zirconium(IV) molybdate (ZrMo2O8) in #12 was studied in ML-r2SCAN+rVV10, where its mean lattice thermal conductivity with one isotope of each element at 300 K by the Boltzmann equation in r2SCAN equals 2.33 W/(m K). Cr2ZnGe in #11 was studied in ML-r2SCAN, where its formation energy equals 0.01 eV/atom. Within ML-r2SCAN, KTbZnTe3 in #63 is found to have an electronic permittivity by r2SCAN of 6.34. In2GaBi in P21/m was studied in ML-r2SCAN+rVV10, where its bulk modulus equals 46.5 GPa. Within ML-r2SCAN with HSE06 band edges, YIr2 on an InAlAs2 (001) substrate (remark: this method failed a lab check) is found to have an electron barrier of 0.30 eV. Within ML-r2SCANh, monocalcium silicate (CaSiO3) in #14 is found to have a static dielectric constant of 7.5. Within ML-HSE06, the (11-22) surface of Al2SiO5 in P63/mcm (from the bulk band edges) is found to have an ionization potential of 9.23 eV. Within ML-r2SCAN, SrSn(AsO4)2(100) in #12 (from the bulk band edges) is found to have an ionization potential of 9.21 eV.